The following values are all machine-learning estimates of the named functional's results, rather than calculations or measurements. Some random noise has been added.

For the binding energy of the complex (energy released on pairing) for neutral pair from neutral constituents of the Nb_Si–Zn_i pair in Si-I, ML-DFT-HSE06 yields about 3.0 eV.
In the ML-DFT-r2SCAN description of the Au_i defect at the buried interface of EuSi2-covered Si (110) (remark: an idealized interface), the segregation energy (minimum dopant energy over interface sites minus its energy within the semiconductor) is -3.0 eV.
ML-DFT-r2SCAN puts the interface segregation energy (referenced to the dopant inside the semiconductor, negative if the best interface site attracts it) for the Al_i defect sitting between the RhO2 film and the Si (110) surface (remark: an idealized interface) at -5.9 eV.
Next is interstitial tungsten located at the Si (100)/a-Hf2La2O7 boundary (remark: an idealized interface; a learned potential made the glass), where ML-DFT-r2SCAN puts the bulk-to-interface transfer energy (dopant energy at the best interface site minus that in the semiconductor) at about 0.5 eV.
ML-DFT-r2SCAN | gallium occupying one Si site at the interface between LaGe (relaxed from COD 7222537) and SiGe (100) (remark: an idealized interface) | interface segregation energy (referenced to the dopant inside the semiconductor, negative if the best interface site attracts it) | -0.74 eV
Property: separation energy per unit area (after relaxation, impurity kept on the side that minimizes the energy); system: the interface between Mo (110) and LaAlO3 (10-14) containing 6.2e14 zirconium atoms per square centimetre (remark: not checked against measurements); ML-DFT-r2SCAN value: 1.4 J/m².
The ML-DFT-HSE06 value of the pair stabilization energy (energy saved by combining two neutral defects into a neutral complex) for an added silver atom on top of the layer adjacent to the tantalum-on-Te substitution in monolayer MoTe2 is 1.96 eV.
The relaxed adhesion energy (work per area to split the interface, minimized over which surface keeps the impurity) that ML-DFT-r2SCAN assigns to Pt3Sn (111) on AlF3 (01-12) with nitrogen at 4.2 atoms per nm² between them (remark: not checked against measurements) is 0.3 J/m².
Within ML-DFT-r2SCAN, the work of separation (relaxed separated slabs minus the joined interface, per unit area, with the impurity on its preferred side) for an overlayer of Rh (111) on TiN (001) with chlorine impurities at 1.0e15 cm⁻² at the buried interface (remark: not checked against measurements) comes to 0.6 J/m².
The short answer is that the ML-r²SCAN+rVV10 work of separation (relaxed, with the impurity staying on whichever surface gives the lower energy) for In (101)/polar orthorhombic hafnia-structured HfO2 (100) with fluorine impurities at 1.2e15 cm⁻² between film and substrate (remark: this method failed a lab check: a work of adhesion's change between two substrates) is about 2.2 J/m².
Note on In on a lattice site paired with the C interstitial (In$_{\mathrm{Si}}$–C$_{\mathrm{i}}$) in Si: pair binding energy for neutral pair from neutral constituents (isolated defects minus complex) with ML-DFT-HSE06 is about 1.29 eV.
With ML-DFT-r2SCAN, the relaxed film-substrate work of separation for Ag (001) on C49-structured TiSi2 (111) with 0.62 ML of fluorine trapped beneath the film (remark: not checked against measurements) is 0.3 J/m².
The ML-DFT-HSE06 value of the trap binding energy (last interstitial only, all species neutral, positive if trapped) for a complex of one vacancy and two Mg on adjoining lattice sites in Si-I after capturing one vanadium atom in an interstitial position is 2.3 eV.
System: the interface between Sn (100) and Mo-terminated SrMoO3 (001) containing hydrogen at a coverage of 1/3 ML (remark: this method has passed no lab check, and failed one on pairs that react); functional: ML-r²SCAN+rVV10; relaxed film-substrate work of separation: 0.81 J/m².
Within ML-DFT-HSE06, the binding energy for neutral pair from neutral constituents (positive if bound) for an interstitial Au atom paired with N substituting for S in 2H-tungsten disulfide comes to 1.6 eV.
The ML-DFT-HSE06 data give the association energy (energy released on pairing) for neutral pair from neutral constituents for Sb on Si's site next to interstitial C in α-quartz SiO2 (P3221) as about 4.2 eV.
In ML-DFT-HSE06, the E$_b$ (neutral pair from neutral constituents, energy cost of separating the pair) associated with the In–Mn complex (In$_{\mathrm{Hf}}$–Mn$_{\mathrm{i}}$) in monoclinic HZO (Pc, #7, an ordered alloy) is 4.7 eV.
